Surrogate-model predictions

| crystal | method | remark | work of separation [J/m²] |
|---|---|---|---|
| hexagonal LiO(0001) with a hexagonal Zn(0001) overlayer | estimated r²SCAN+rVV10 | this method failed a lab check: work of separation | 1 |
| cubic GaN(110) with a rhombohedral HgIn(10-14) overlayer | estimated r²SCAN+rVV10 | this method failed a lab check: work of separation | 1.2 |
| cubic GeTe(111) with a fcc Pd(111) overlayer | estimated r²SCAN+rVV10 | this method failed a lab check: work of separation | 2.1 |
| CaCu5-type ThIr5(10-10) with a tetragonal MoO2(101) overlayer | estimated r²SCAN+rVV10 | - | 2.9 |
| fcc Pt(111) with a hexagonal Pd2Si(10-10) overlayer | estimated r²SCAN+rVV10 | - | 3.9 |
| monoclinic BiO2(100) with a cubic ZnS(100) overlayer | estimated r²SCAN+rVV10 | - | 1.4 |
| tetragonal Sn(101) with a Chevrel-phase Mo3Te4(11-20) overlayer | estimated r²SCAN+rVV10 | - | 0.7 |
| cubic Ca3SnO(110) with a hexagonal Ru(0001) overlayer | estimated r²SCAN+rVV10 | this method failed a lab check: work of separation | 1.7 |
| trigonal Nd2O2S(0001) with a cubic CdS(111)A overlayer | estimated r²SCAN+rVV10 | - | 0.8 |
| cubic NiMnSb(111) with a fcc Cu(100) overlayer | estimated r²SCAN+rVV10 | - | 2.8 |
| hexagonal Pt2Ge(10-10) with a face-centered cubic Ag(110) overlayer | estimated r²SCAN+rVV10 | - | 2.4 |
| hexagonal CuAlO2(10-10) with a hexagonal LaGa2(10-11) overlayer | estimated r²SCAN+rVV10 | this method failed a lab check: work of separation | 1.2 |
| tetragonal K2MgH4(001) with a tetragonal BaNb7O9(001) overlayer | estimated r²SCAN+rVV10 | this method failed a lab check: work of separation | 1.5 |
| orthorhombic PtGe2(101) with a tetragonal Nb3B2(100) overlayer | estimated r²SCAN+rVV10 | - | 3.7 |
| I4/mcm Nb5Si3(110) on Fm-3m Al(110) | estimated r²SCAN+rVV10 | - | 3.4 |
| chalcopyrite AgGaTe2(101) with a tetragonal NbTe4(100) overlayer | estimated r²SCAN+rVV10 | this method failed a lab check: work of separation | 0.3 |
| chalcopyrite AgGaTe2(110) with a tetragonal V8N(100) overlayer | estimated r²SCAN+rVV10 | this method failed a lab check: work of separation | 2.6 |
| face-centered cubic Ni(111) with a hexagonal SrAg5(10-10) overlayer | estimated r²SCAN+rVV10 | - | 2.4 |
| tetragonal Mo2B(001) with a cubic TiIr3(100) overlayer | estimated r²SCAN+rVV10 | - | 6.7 |
| Na(110)–CaWO4(112) (scheelite structure) interface | estimated r²SCAN+rVV10 | this method failed a lab check: a work of adhesion's change between two substrates | 0.7 |
| F-43m GaAs(110) on I41/amd BaCu2O2(100) | estimated r²SCAN+rVV10 | - | 0.7 |
| cubic FeRh(110) with an α-W(111) overlayer | estimated r²SCAN+rVV10 | - | 4.7 |
| α-Cr2O3(01-12) with a hexagonal ZnO(0001)A overlayer | estimated r²SCAN+rVV10 | - | 1.2 |
| tetragonal NbPd3(001) with a cubic ScAl3(100) overlayer | estimated r²SCAN+rVV10 | - | 5.1 |
| monoclinic Zn2V2O7(110) with an antifluorite Na2O(111) overlayer | estimated r²SCAN+rVV10 | - | 0.7 |
| hexagonal ZnO(11-20) with a hexagonal Pt2B(0001) overlayer | estimated r²SCAN+rVV10 | this method failed a lab check: work of separation | 1.8 |
| cubic PbTe(110) with a tetragonal InGaP2(100) [zincblende (110)] overlayer | estimated r²SCAN+rVV10 | - | 0.5 |
| La(001)–Ta-terminated Ta2AlC(0001) (211 MAX structure) interface | estimated r²SCAN+rVV10 | this method has passed no lab check, and failed one on pairs that react | 2.9 |
| cubic KCl(100) with a cubic ScSb(100) overlayer | estimated r²SCAN+rVV10 | this method failed a lab check: work of separation | 0.2 |
| orthorhombic Rh2S3(100) with a tetragonal ZrO2(101) overlayer | estimated r²SCAN+rVV10 | - | 0.7 |
| α-Ti3AlC2(0001) with a cubic CoSi(111) overlayer | estimated r²SCAN+rVV10 | - | 5 |
| hexagonal Co(0001) with a bcc Cr(111) overlayer | estimated r²SCAN+rVV10 | - | 4.3 |